Machine-learning estimates, not calculations

crystal	theory	remark	work of separation [J/m²]
hexagonal sodium phosphide (0001) deposited on rhombohedral alumina(0001)	ML-predicted r2SCAN+rVV10	-	2.3
P63/mmc V2GaC(0001) on F-43m GaAs(111)B	ML-predicted r2SCAN+rVV10	this method failed a lab check: work of separation	3.43